# A fitted model's guesses (not simulated directly)

crystal	space group	system	theory	work function [eV]
MnInSi	P4/nmm	(100) surface	ML-DFT-r2SCAN	4.3
Al7Mg	P4/mmm	(001) surface	ML-DFT-r2SCAN	4.0